Predictions of a model fitted to DFT for possibly hypothetical materials (not simulated directly).

* CaLaAsTe (P4₂/mmc, No. 131): ML-r2SCAN+rVV10 electron effective mass 0.32 m0
* Al₂SeS₅ (P1, No. 1): ML-r2SCAN+rVV10, without spin-orbit coupling, over all directions electron effective mass 0.92 m0